ML estimates (not simulated directly).

1. Zr7Ti6N9 (P-6m2): ML-DFT (PBEsol) predicted band gap E_g 0.00 eV
2. BMnO3 (Pnma): ML-r2SCAN meta-GGA predicted band gap E_g 0.47 eV
3. Mg4O5Sn (P21/c): ML-r2SCAN+rVV10 predicted band gap E_g 1.84 eV
4. RbAg2TcCl8 (P-1): ML-r2SCAN+rVV10 predicted band gap E_g 0.00 eV